Estimates only: a machine-learned model predicted what each named method would give, and no value below is a calculation or measurement. Some random noise has been added.

What does estimated r2SCAN give for the interface segregation energy of one Se atom in place of a host Si atom at the buried interface of ScRh-covered SiGe(110) (remark: an idealized interface)? -1.4 eV.
The estimated r2SCAN result for the interfacial dopant segregation energy of an extra C atom between lattice sites at the interface that Si(111) forms with Rh2Sn (remark: an idealized interface) is about -2.28 eV.
Estimated r2SCAN | In on a host lattice site at an interface site in the WSi2 (MoSi2 type)/SiGe(110) stack (remark: an idealized interface) | dopant segregation energy (positive if the dopant prefers the semiconductor interior to every interface site) | -0.6 eV
The predicted interface segregation energy (referenced to the dopant inside the semiconductor, negative if the best interface site attracts it) for a single C atom replacing Ge at an interface site in the Y5Ge3/Ge(111) stack (remark: an idealized interface), using estimated r2SCAN, is -1.1 eV.
Entry for an interstitial Sc atom at the plane of contact between V3Ge and Si(110) (remark: an idealized interface): estimated r2SCAN segregation energy (minimum dopant energy over interface sites minus its energy within the semiconductor) = -2.63 eV.
We consider the Mn interstitial in the interfacial region of Cr/Ge(111) (remark: an idealized interface), for which the estimated r2SCAN segregation energy is -2.7 eV.
For a system consisting of the H interstitial placed at the amorphous Ta0.6Si0.4O2.3-on-Si(001) interface (remark: an idealized interface; a learned potential made the glass), the estimated r2SCAN minimum segregation energy (interface minus semiconductor interior, at the most favourable site) is about -0.3 eV.
